Estimates, from a fitted model

Table. ML-estimated Debye temperature θ_D [K].
LaFePO$_{0.97}$F$_{0.03}$ (space group P4/nmm, #129) | 361
TaCoSi (space group Ima2, #46) | 470
Cr2Pd3S2 | 247
GaAgP$_{2}$ (space group I-42d, #122) | 314
SrVAlO$_{4}$ | 520
LuZnSb$_{2}$ (space group P4/nmm, #129) | 213
LaAl2Fe | 291
Na$_{1.9}$Rb$_{0.1}$HgI$_{4}$ | 89.2
NiSb$_{3}$ | 239
ZrAs$_{2}$Se$_{6}$ | 182
TaNi$_{2}$Os | 371
TiFe6Ag6P6O28 | 418
SrAg$_{2}$GeSe$_{4}$ (space group Ama2, #40) | 176
Ti$_{0.87}$In$_{0.13}$ | 373
Zn0.8Si0.2 | 301
Na$_{0.1}$Hf$_{2}$Ag$_{0.9}$P$_{3}$O$_{12}$ | 426
SrNa$_{2}$SiO$_{4}$ | 460
LaSi12Ni4 | 554
Sr$_{2}$NiGe$_{2}$As$_{2}$O$_{2}$ | 267
CeCu₄Tl | 246
CaMg(TiO3)2 (space group C2/c) | 654
Pd$_{2}$Si$_{2}$Sm (space group I4/mmm, #139) | 334
Ca$_{2}$CuSO$_{6}$ | 429
LaGaSTeO | 221
YB$_{2}$Pt$_{2}$N | 352
Ca$_{2}$CuTe$_{0.28}$W$_{0.72}$O$_{6}$ | 443
Er$_{11}$Ni$_{4}$In$_{9}$ | 237
Cr$_{1.21}$Se$_{0.04}$Te$_{1.96}$ | 208
ZrN3 | 523
Zn$_{3}$Sb$_{2}$Os$_{2}$ | 260
Zr$_{0.96}$Sc$_{0.04}$Ti$_{2}$Ni$_{2}$Pd$_{2}$As$_{4}$ (space group Pm, #6) | 330
Cs$_{4}$Zr$_{3}$Se$_{13.99}$S$_{0.01}$ (space group C2/c, #15) | 152